Estimates, from a fitted model

Columns: ML-estimated E_g [eV]; ML-estimated ΔH_f [eV per atom]
Ce2O15Se12Tb12Ti3: 0.49 -3.02
Hg3AsSe4Cl: 2.2 -0.32
C4Mn3O12Sr: 5.0 -2.01
olivine-type GeMg2S4: 3.2 -1.19
Ba0.25Tl0.75ScCuS3: 1.5 -1.34
Nb3.2Ag2Sb0.8Se4O19: 3.0 -1.63
Ag7BaK3Se6: 1.2 -0.78
SSeTlY: 1.8 -1.62